Surrogate-model predictions

At the ML-predicted HSE06 level, the Hf_Si-P_Si associate in beta-Si3N4 in No. 176 shows an Eb (neutral defects, isolated defects minus complex) of 0.95 eV.
At the ML-predicted HSE06 level, Y on Ga's site next to interstitial Cl in wurtzite GaN in P63mc (remark: shallow levels aren't counted) shows a (0/-1) CTL above the VBM of 2.46 eV.
According to estimated HSE06, the S_C-Zn_C associate in diamond (C) has an Eb (p-type limit, EF = Ev, isolated defects minus complex) of 1.39 eV.
At the estimated HSE06 level, the Be_Ga-Sn_Ga associate in InGaZnO4 in No. 10 (alloy with ordered site occupancy) shows an Eb (n-type limit, EF = Ec, isolated defects minus complex) of 0.52 eV.
According to estimated HSE06, the Zr_La-Ni_i associate in A-type La2O3 (remark: shallow levels aren't counted) has a (+3/+2) CTL above the VBM of 2.21 eV.
At the surrogate HSE06 level, the H_i-Li_i associate in α-quartz SiO2 shows an Eb (neutral defects, isolated defects minus complex) of 4.66 eV.
At the surrogate HSE06 level, Hf on B's site next to Te on As's site in cubic BAs in F-43m shows an Eb ((Hf_B-Te_As)^+1 from Hf_B^+1 + Te_As^+1 + e⁻, isolated defects minus complex) of -0.37 eV.
According to ML-estimated HSE06, F on O's site next to interstitial O in monoclinic ZrO2 in P21/c has an Eb (neutral defects, isolated defects minus complex) of 2.69 eV.
According to estimated HSE06, the Mn_Mo-F_i associate in 2H-MoS2 has an Eb ((Mn_Mo-F_i)^0 from Mn_Mo^+1 + F_i^-1, isolated defects minus complex) of 0.5 eV.
According to ML-HSE06, B on Y's site next to Cl on O's site in cubic Y2O3 in Ia-3 (remark: shallow levels aren't counted) has a (0/-1) CTL above the VBM of 4.88 eV.
At the ML-HSE06 level, Sc on Zn's site next to interstitial Be in zinc-blende ZnS in F-43m (remark: shallow levels aren't counted) shows a (+3/+1) CTL above the VBM of 1.8 eV.
According to ML-HSE06, the Be_Al-Co_i associate in wurtzite AlN in No. 186 has an Eb ((Be_Al-Co_i)^+2 from Be_Al^0 + Co_i^+2, isolated defects minus complex) of 1.88 eV.
At the surrogate HSE06 level, the C_O-H_i associate in anatase TiO2 in No. 141 shows an Eb ((C_O-H_i)^-1 from C_O^-2 + H_i^+1, isolated defects minus complex) of 0.9 eV.
According to surrogate HSE06, the As_O-O_i associate in HfZrO4 in No. 7 (alloy with ordered site occupancy) (remark: shallow levels aren't counted) has a (+5/+3) CTL above the VBM of 1.54 eV.
At the estimated HSE06 level, the Sn_Ge-Co_i associate in Ge-I shows an Eb ((Sn_Ge-Co_i)^+1 from Sn_Ge^0 + Co_i^+1, isolated defects minus complex) of -0.02 eV.
According to ML-HSE06, the Ag_Al-O_i associate in sapphire (Al2O3) has an Eb (n-type limit, EF = Ec, isolated defects minus complex) of -0.69 eV.
According to ML-r²SCAN, vacancy-assisted diffusion of substitutional oxygen on tantalum sites in Ta in No. 229 (bcc) has a migration barrier of 1.05 eV.
At the ML-HSE06 level, the In_Si-N_i associate in c-Si shows an Eb (neutral defects, isolated defects minus complex) of 1.45 eV.
According to surrogate HSE06, the Au_C-Bi_Si associate in zinc-blende SiC (remark: shallow levels aren't counted) has a (+1/0) CTL above the VBM of 0.79 eV.
According to estimated HSE06, the Al_Hf-O_i associate in HfO2 in No. 29 (remark: shallow levels aren't counted) has a (+1/0) CTL above the VBM of 1.35 eV.
At the ML-estimated r²SCAN level, vacancy-assisted diffusion of substitutional carbon on silicon sites in CoSi2 in No. 225 (fluorite-type) shows a migration barrier of 1.84 eV.
At the estimated r²SCAN level, vacancy-assisted diffusion of substitutional arsenic on beryllium sites in BeO in No. 186 (wurtzite, charge state +1) shows a migration barrier of 2.59 eV.
According to estimated HSE06, the Y_Ga-H_i associate in zinc-blende GaAs has an Eb (neutral defects, isolated defects minus complex) of 0.3 eV.
According to ML-predicted HSE06, the Be_Al-Cu_Al associate in zinc-blende AlAs has an Eb ((Be_Al-Cu_Al)^0 from Be_Al^-1 + Cu_Al^0 + h⁺, isolated defects minus complex) of 0.1 eV.
According to surrogate HSE06, the Ba_Zn-Si_Zn associate in B4 ZnO has an Eb (p-type limit, EF = Ev, isolated defects minus complex) of 0.23 eV.
According to surrogate HSE06, the Vac_Ga-Cl_i associate in GaSb-I has an Eb ((Vac_Ga-Cl_i)^0 from Vac_Ga^-1 + Cl_i^+1, isolated defects minus complex) of 1.17 eV.
According to ML-predicted HSE06, the P_O-Sn_Ge associate in hexagonal GeO2 (remark: shallow levels aren't counted) has a (+4/+3) CTL below the CBM of 5.13 eV.
According to surrogate HSE06, Al on Ca's site next to a vacancy of Ca in CaF2 in Fm-3m (remark: shallow levels aren't counted) has a (+2/+1) CTL above the VBM of 0.77 eV.
According to ML-predicted HSE06, a Cu-on-B substitution adjacent to a P-on-N substitution in cubic boron nitride has an Eb ((Cu_B-P_N)^+1 from Cu_B^+1 + P_N^0, isolated defects minus complex) of 2.63 eV.
At the ML-predicted HSE06 level, the As_O-Na_i associate in rutile SnO2 in No. 136 shows an Eb (neutral defects, isolated defects minus complex) of 1.29 eV.
At the estimated HSE06 level, the Ag_In-W_In associate in bixbyite In2O3 in No. 206 shows an Eb (Fermi level at the host's own trapped hole's level, isolated defects minus complex) of 0.03 eV.
According to ML-estimated HSE06, antimony diffusing interstitially in YF3 in No. 62 (orthorhombic, charge state -1) has a migration barrier of 0.62 eV.